Estimates for ideal, clean interfaces

HfMo2(100)/ZrRh3(100); surrogate r2SCAN+rVV10; W_sep: 5.56 J m⁻²
LaPt2(110)/InGaP2(112) [zincblende (110)]; surrogate r2SCAN+rVV10 (remark: this method failed a lab check: work of separation); W_sep: 2.2 J m⁻²
GeS(100)/RbTbSe2(10-14); surrogate r2SCAN+rVV10; W_sep: 0.45 J m⁻²
RbDyO2(10-11)/CuBS2(110); surrogate r2SCAN+rVV10; W_sep: 0.66 J m⁻²
Al4CO4(110)/Fe2O3(0001); surrogate r2SCAN+rVV10; W_sep: 1.62 J m⁻²
TaSb2(10-1)/Bi(01-12); surrogate r2SCAN+rVV10; W_sep: 0.54 J m⁻²
CuAu3(111)/YOF(0001); surrogate r2SCAN+rVV10 (remark: this method failed a lab check: work of separation); W_sep: 0.44 J m⁻²
HfSi2(021)/ThGe(100); surrogate r2SCAN+rVV10; W_sep: 1.83 J m⁻²
FeSi-structured RhSi(110) covered by Cu(111); surrogate r2SCAN+rVV10 (remark: this method has passed no lab check, and failed one on pairs that react); W_sep: 3.09 J m⁻²
Ni(100)/LaOBr(001); surrogate r2SCAN+rVV10 (remark: this method failed a lab check: work of separation); W_sep: 0.69 J m⁻²
NiAs(10-11)/Ca3WO6(001); surrogate r2SCAN+rVV10 (remark: this method failed a lab check: work of separation); W_sep: 1.34 J m⁻²
CdBr2(0001) [4H polytype]/MoSe2(0001); surrogate r2SCAN+rVV10; W_sep: 0.24 J m⁻²